These calculated values have been blurred a little, so none is exact

| formula | case | theory | complex binding energy with E_F at mid-gap [eV] |
|---|---|---|---|
| zinc-blende GaAs | nearest-neighbor pair of a Si_As substitution and beryllium at a gallium site | approximate HSE06 | -0.61 |